amorphous Ta₀.₈Zr₀.₂O₂.₄/WSe₂ monolayer by ML-r2SCAN with hybrid band edges (remark: a learned potential made the glass; this method failed a lab check) => electron barrier 0.4 eV
BeS₂ (I4₁22, tetragonal) by ML-r2SCAN+rVV10 => mean lattice thermal conductivity with one isotope of each element at 300 K by the Boltzmann equation in r2SCAN 16 W/(m K)